Machine-learning estimates, not calculations

Within ML-hybrid DFT (HSE06), B substituting for Hf adjacent to a native O interstitial (B_Hf–O_i) in baddeleyite-type HfO2 is found to have a pairing energy for B_Hf× + O_i•• → (B_Hf-O_i)•• (positive means attraction) of 1.52 eV.